Surrogate-model predictions

4H-SiC, interstitial N atom next to F at an interstitial site by surrogate HSE06 (remark: shallow levels aren't counted) => +1/0 level, VBM-referenced 0.92 eV
HfO2 (Pca21), Mg_Hf substitution next to a Sn_Hf substitution by estimated HSE06 (remark: shallow levels aren't counted) => position of the 0/-2 level above the VBM 1.29 eV